Machine-learning estimates for real and hypothetical materials (not simulated directly):

Calculations on Ge5H20C15S2 (space group Pcca, orthorhombic) with ML-r²SCAN yield an average linear thermal expansivity at T = 300 K of 20.7 ×10⁻⁶ K⁻¹.
Calculations on Hf2Ni14Sb6Ir7 (space group Fm-3m, cubic) with ML-r2SCAN, quasi-harmonic to first order yield a direction-averaged linear expansion coefficient αL(300 K) computed with the r2SCAN functional of 11.2 ×10⁻⁶ K⁻¹.